Estimates, from a fitted model

Columns: ML-estimated stiffness coefficient C12 [gigapascals]; ML-estimated temperature of fusion [K]; ML-estimated heat of formation [eV/atom]
Mn2.43Fe0.47Ca0.12Ga0.099Al1.881Si3O12, 110 1688 -2.91
Ca2.99Zn0.01Fe1.99Ga0.01Si3O12, 90 1822 -2.98
In3Si5Pd9C, 120 1206 -0.47
Hf0.25Zr0.75C0.91, 100 3654 -1.08
Pd0.4Mn0.6O, 100 1695 -1.55
Cu0.98Au0.02, 120 1310 -0.01
Sr3Si2As4P, 34 1488 -0.90
Ce0.97La0.03O2, 110 2836 -3.80
V0.86W0.14O2, 130 1685 -2.47
TiC0.4641As0.4459, 110 2401 -1.03
Fe0.51Ni0.49, 110 1695 -0.06
Li6PbO5, 48 1336 -1.86
Hf0.88Y0.12O1.909, 140 2459 -3.86
AgLaCs2Br6, 14 917 -1.91
PtSi2, 140 1438 -0.44
YN3, 62 1246 -0.56
lithium gadolinium tetrafluoride, 52 1156 -4.03
Co0.97Au0.03, 160 1674 0.02